A fitted model's guesses:

## interface between crystalline Mo₃NbC₄ and a-Al₂O₃
ML-r²SCAN results
remark: a learned potential made the glass; this method failed a lab check
effective work function: 4.2 eV

## Ga₂O₅P (#2)
ML-r²SCAN results
shear modulus: 65 GPa

## Pt₂Cd₂O₇ (#227)
ML-GGA-PBEsol results
phonon-limited resistivity at 300 K: 64 μΩ cm

## In₂TeS₄ (#87), Sb-on-S substitution (SbS)
ML-HSE results
remark: further charges may be stable
transition level above valence band (+1/0): 0.7 eV

## alphaII-vanadyl phosphate, S-on-O substitution (S_O), in the growth that favours it most
ML-r²SCAN+rVV10 with HSE06 band edges results
remark: further charges may be stable
formation energy with Fermi level in mid gap: 2.6 eV

## Ti₅Si₂As (#10)
ML-r²SCAN results
formation energy: -0.8 eV/atom

## MoAlNbSeO₈ (#4)
ML-r²SCAN+rVV10 results
formation energy: -2.3 eV/atom

## junction between Ge₀.₉₃₇₅Sn₀.₀₆₂₅ and GaAs₀.₈₁₂₅P₀.₁₈₇₅ grown on Al₀.₅Ga₀.₅P(001)
ML-HSE06 with spin–orbit coupling results
remark: this method failed a lab check
electron barrier from the first layer into the second: 0.3 eV

## DySI (#166)
ML-r²SCAN and r²SCAN+rVV10 results
static dielectric constant: 9

## Ga₃Na₈KP₆ (#2)
ML-r²SCAN results
hole mass: 1.5 m_e

## orthorhombic strontium hafnate (#62), Tb-on-Sr substitution (TbSr), in the growth that favours it most
ML-r²SCAN with HSE06 band edges results
remark: further charges may be stable
formation energy with Fermi level in mid gap: -1.3 eV

## amorphous Zr50La24Ba14Lu12 oxide
ML-r²SCAN+rVV10 results
remark: a learned potential made the glass
density: 6.0 g/cm³

## PbHfO3/PbTiO3 on Sr0.5Pb0.5HfO3(001)
an ML model of a dielectric-dependent hybrid with spin–orbit coupling results
remark: this method failed a lab check
electron barrier from the first layer into the second: -0.9 eV

## Mo₂MnYO₈ (#1)
ML-r²SCAN+U results
mean electron effective mass: 8 m_e

## lanthanum hafnium aluminum oxide glass (La₀.₆₂Hf₀.₂Al₀.₁₈O₁.₆)
ML-r²SCAN results
remark: a learned potential made the glass
static dielectric constant: 22

## Al₄InTe₇ (#9)
ML-r²SCAN+rVV10 results
predicted band gap: 0.4 eV